Properties predicted by machine learning for materials that may not exist.

Task: estimate the ML-r2SCAN+rVV10 result for K2Ba6CaCrBi3Te5 (P-1) (at 300 K).
Answer: kL (no isotope scattering) 0.99 W/m·K

Q: What does ML-DFT (r2SCAN) give for strontium cyanamide (P1) (at 300 K)?
A: The kL (no isotope scattering) is 3.7 W/m·K.

Q: What does ML-DFT (r2SCAN) give for Pb₂ZrO₆ (R3̄m) (at 300 K)?
A: The kL (no isotope scattering) is 8.1 W/m·K.

Q: What does ML-r2SCAN+rVV10 give for AlInMgTe₄ (Cm) (at 300 K)?
A: The kL (no isotope scattering) is 3.6 W/m·K.

Task: estimate the ML-r2SCAN+rVV10 result for Ge₂Bi₅AsSe₁₀S (P1̄) (temperature: 300).
Answer: isotopically pure average lattice thermal conductivity at 300 K (r2SCAN, BTE) 0.60 W/m·K

Task: estimate the ML-DFT (r2SCAN) result for PMgInS₄ (Imma) (at 300 K).
Answer: kL (no isotope scattering) 2.92 W/m·K

Q: What does ML-DFT (r2SCAN) give for TiHgCu₂S₄ (P4̄2m) (temperature: 300)?
A: The isotopically pure average lattice thermal conductivity at 300 K (r2SCAN, BTE) is 1.18 W/m·K.

Q: What does ML-r2SCAN+rVV10 give for ZnLa₂BaSe₅ (P2₁/c) (temperature: 300)?
A: The isotopically pure average lattice thermal conductivity at 300 K (r2SCAN, BTE) is 0.96 W/m·K.

Q: What does ML-DFT (r2SCAN) give for In₂AlSb₃O₉ (Pm)?
A: The isotopically pure average lattice thermal conductivity at 300 K (r2SCAN, BTE) is 2.55 W/m·K.

Q: What does ML-DFT (r2SCAN) give for ZnSn2Br6 (P21/c) (at 300 K)?
A: The kL (no isotope scattering) is 0.318 W/m·K.

Q: What does ML-DFT (r2SCAN) give for TiBiCaN₃ (P2₁)?
A: The isotopically pure average lattice thermal conductivity at 300 K (r2SCAN, BTE) is 4.4 W/m·K.

Task: estimate the ML-DFT (r2SCAN) result for MgSiAs2 (P-4m2) (temperature: 300).
Answer: isotopically pure average lattice thermal conductivity at 300 K (r2SCAN, BTE) 30.6 W/m·K

Q: What does ML-DFT (r2SCAN) give for PbBiO2F (Cmcm) (at 300 K)?
A: The kL (no isotope scattering) is 2.28 W/m·K.

Q: What does ML-DFT (r2SCAN) give for Hf₃CaSr₂O₉ (I4̄2m) (at 300 K)?
A: The kL (no isotope scattering) is 2.78 W/m·K.

Q: What does ML-r2SCAN+rVV10 give for La2AgAlS5 (Cmc21)?
A: The isotopically pure average lattice thermal conductivity at 300 K (r2SCAN, BTE) is 1.30 W/m·K.

Q: What does ML-r2SCAN+rVV10 give for TiLi₄Se₄ (Pnma) (at 300 K)?
A: The kL (no isotope scattering) is 1.69 W/m·K.